Crystal, Space group, Theory, Coefficient α of the linear-in-k spin splitting in the conduction band [eV Å]
MgB2S4, "P21/c, monoclinic", ML-r²SCAN + spin-orbit coupling, 0.0000
CsRb2KCl4, "P2/m, monoclinic", ML-r²SCAN + spin-orbit coupling, 0.0000
Lu2Ge2O7, "C2/m, monoclinic", ML-r²SCAN + spin-orbit coupling, 0.0000
Ba6TeSe3S2, "C2/m, monoclinic", ML-r²SCAN + spin-orbit coupling, 0.0000
Ca2VO4F, "Pbcm, orthorhombic", ML-r²SCAN + spin-orbit coupling, 0.0000
KBeB3O6, "C2221, orthorhombic", ML-r²SCAN + spin-orbit coupling, 0.0561
Ba4SiP4, P-421c, ML-r²SCAN + spin-orbit coupling, 0.0641
CsSr2ErBr8, "C2/c, monoclinic", ML-r²SCAN + spin-orbit coupling, 0.0000
Rb2PbCdCl6, "R-3, rhombohedral", ML-r²SCAN + spin-orbit coupling, 0.0000
Na3TaS4, "Fdd2, orthorhombic", ML-r²SCAN + spin-orbit coupling, 0.0801
MgGa2S2O2, "I-42m, tetragonal", ML-r²SCAN + spin-orbit coupling, 0.0659
Ca3Pb2Si4O14, "C2/c, monoclinic", ML-r²SCAN + spin-orbit coupling, 0.0000